# Output of a DFT surrogate (not first-principles results)

When Mn$_2$CBi (P6$_3$/mmc) is calculated with ML-DFT (r2SCAN), the Re ε$_r$ at 633 nm wavelength is -1.8.

When Al$_4$RhNiY$_2$ (Amm2) is calculated with ML-DFT (r2SCAN), the Re ε$_r$ at 633 nm wavelength is -1.8.

We ran ML-DFT (r2SCAN) on Ga$_4$RhAl$_2$ (C2/m) and found that its Re ε$_r$ at 633 nm wavelength is -1.2.

When CdZrScB$_3$ (P$\bar{3}$m1) is calculated with ML-DFT (r2SCAN), the Re ε$_r$ at 633 nm wavelength is -0.2.

When Ag$_3$Sr$_2$Ba (P4/mmm) is calculated with ML-DFT (r2SCAN), the Re ε$_r$ at 633 nm wavelength is 2.9.

We ran ML-DFT (r2SCAN) on RuNiCa$_2$Ge (Imm2) and found that its Re ε$_r$ at 633 nm wavelength is -0.7.

We ran ML-DFT (r2SCAN) on AuY$_2$Sc$_2$ (P4/mmm) and found that its Re ε$_r$ at 633 nm wavelength is -2.3.

When Ni$_3$Nb$_3$O (Fd$\bar{3}$m) is calculated with ML-DFT (r2SCAN), the Re ε$_r$ at 633 nm wavelength is -1.1.

We ran ML-DFT (r2SCAN) on Rh$_3$PdTa$_{12}$ (P4/mmm) and found that its Re ε$_r$ at 633 nm wavelength is -5.4.

When LuAl11 (I41/amd) is calculated with ML-DFT (r2SCAN), the Re ε$_r$ at 633 nm wavelength is -39.7.

We ran ML-DFT (r2SCAN) on InIr$_2$La$_2$ (C2/c) and found that its Re ε$_r$ at 633 nm wavelength is 3.4.

When Ga$_2$AuTi (Cmcm) is calculated with ML-DFT (r2SCAN), the Re ε$_r$ at 633 nm wavelength is 4.6.

When Cu$_2$Pd$_4$Sr$_3$ (C2/m) is calculated with ML-DFT (r2SCAN), the Re ε$_r$ at 633 nm wavelength is -1.1.

We ran ML-DFT (r2SCAN) on Cr12IrPd12Ru3Rh4 (P-1) and found that its Re ε$_r$ at 633 nm wavelength is -9.1.

When Ga$_2$Rh$_3$Ag$_2$ (R$\bar{3}$m) is calculated with ML-DFT (r2SCAN), the Re ε$_r$ at 633 nm wavelength is -6.9.

When In$_5$Sn$_3$Te$_2$Pd$_2$Au$_3$ (P$\bar{6}$2m) is calculated with ML-DFT (r2SCAN), the Re ε$_r$ at 633 nm wavelength is -12.3.

When CuGa$_2$Zn$_{10}$Ca$_{12}$F$_2$ (Pmm2) is calculated with ML-DFT (r2SCAN), the Re ε$_r$ at 633 nm wavelength is -8.4.

When Au$_3$Pt$_{15}$Cu$_{18}$Zn$_8$Zr$_2$ (P6$_3$/mmc) is calculated with ML-DFT (r2SCAN), the Re ε$_r$ at 633 nm wavelength is -8.2.

We ran ML-DFT (r2SCAN) on CoMgTa$_2$ (Fm$\bar{3}$m) and found that its Re ε$_r$ at 633 nm wavelength is 4.8.

When Cu3GeO2S2 (Fmm2) is calculated with ML-DFT (r2SCAN), the Re ε$_r$ at 633 nm wavelength is 4.9.

We ran ML-DFT (r2SCAN) on Fe6BAs2Os2 (C2/m) and found that its Re ε$_r$ at 633 nm wavelength is 0.5.

When Ga$_3$RhRu$_2$ (P4/mmm) is calculated with ML-DFT (r2SCAN), the Re ε$_r$ at 633 nm wavelength is 2.8.

When Al$_{12}$Nb$_4$Ta$_3$Ge$_3$ (Imma) is calculated with ML-DFT (r2SCAN), the Re ε$_r$ at 633 nm wavelength is 6.9.

We ran ML-DFT (r2SCAN) on Sr3Pd2Sn4 (C2/m) and found that its Re ε$_r$ at 633 nm wavelength is 1.2.

We ran ML-r2SCAN+rVV10 on Sr2Ni4Sb3O2 (I4/mmm) and found that its Re ε$_r$ at 633 nm wavelength is 0.6.

When Ga$_2$Cr$_3$NbN$_2$ (P3m1) is calculated with ML-DFT (r2SCAN), the Re ε$_r$ at 633 nm wavelength is 6.4.

We ran ML-DFT (r2SCAN) on ZnNb4S8 (P63mc) and found that its Re ε$_r$ at 633 nm wavelength is 11.6.

We ran ML-r2SCAN+rVV10 on Hf2Ni8SnSb6 (P-4m2) and found that its Re ε$_r$ at 633 nm wavelength is 1.9.

When Ba$_4$AsTe$_3$ (Pm$\bar{3}$m) is calculated with ML-r2SCAN+rVV10, the Re ε$_r$ at 633 nm wavelength is 5.2.

When GaZn$_3$Nd$_4$ (R$\bar{3}$m) is calculated with ML-DFT (r2SCAN), the Re ε$_r$ at 633 nm wavelength is 0.0.

When CoMnHf$_2$ (Fm$\bar{3}$m) is calculated with ML-DFT (r2SCAN), the Re ε$_r$ at 633 nm wavelength is 7.6.

We ran ML-r2SCAN+rVV10 on RhNi$_3$Te$_8$ (C2/m) and found that its Re ε$_r$ at 633 nm wavelength is -8.1.